* Y4Sc4Al3Ir2Pd2 (R-3m), Al vacancy hopping, path: the easiest: ML-r2SCAN on a learned potential's paths migration barrier 1.7 eV
* ZnGa2SnAs4 (I-42m), interstitial Zn diffusion, ion charge: 2, path: the easiest: ML-HSE06 on a learned potential's paths migration barrier 0.7 eV
* Pd5RhBi12 (C2/m), Bi vacancy hopping, path: the easiest: ML-r2SCAN+rVV10 on a learned potential's paths migration barrier 0.9 eV
* Sm20Zn3Ag3P3S50 (I-4), S vacancy hopping, ion charge: -2, path: the easiest: ML-HSE06 on a learned potential's paths migration barrier 0.9 eV
* Pd5AuBa12 (C2/m), Ba migration by the vacancy mechanism, path: the easiest: ML-r2SCAN+rVV10 on a learned potential's paths migration barrier 0.7 eV
* KTaSiS5 (P-1), K vacancy hopping, ion charge: 2, path: the easiest: ML-HSE06 on a learned potential's paths migration barrier 0.6 eV
* FeCu3 (Pm-3m), interstitial Cu diffusion, path: the easiest: ML-r2SCAN on a learned potential's paths migration barrier 0.1 eV
* AgInS2 (I-42d), Ag vacancy hopping, ion charge: 1, path: the easiest: ML-HSE06 on a learned potential's paths migration barrier 0.6 eV
* GdNbO4 (I4_1/amd), Gd vacancy hopping, ion charge: 3, path: the easiest: ML-HSE06 on a learned potential's paths migration barrier 2.4 eV
* YSe (Fm-3m), Se migration by the vacancy mechanism, charge: -2, path: the easiest: ML-r2SCAN+rVV10 on a learned potential's paths migration barrier 1.6 eV
* LuVO4 (I4_1/amd), Lu vacancy hopping, ion charge: 3, path: the easiest: ML-HSE06 on a learned potential's paths migration barrier 2.4 eV
* La2CuS4 (I4/mmm), S vacancy hopping, ion charge: -2, path: the easiest: ML-r2SCAN on a learned potential's paths migration barrier 0.6 eV